crystal & space group & functional & remark & result \\
\hline
YHSe & P6$_3$/mmc & ML-r²SCAN & - & valence-band hole effective mass 0.37 m_e \\
4H-SiC–Ge$_{0.8}$Hf$_{0.2}$O$_{1.2}$ interface & - & ML-r²SCAN with hybrid band edges & a learned potential made the glass; this method failed a lab check & conduction band offset ΔE$_c$ (positive if lower in 4H-SiC) 0.11 eV \\
a-C:H (16 at.% H, mass density 2.170 g cm⁻³) & - & ML-r²SCAN+rVV10 & a learned potential made the glass & E 244 GPa \\
Bi$_2$SrO$_4$ & C2/c & ML-r²SCANh & without LO-TO splitting & highest-frequency Γ mode without LO–TO splitting 641 1/cm \\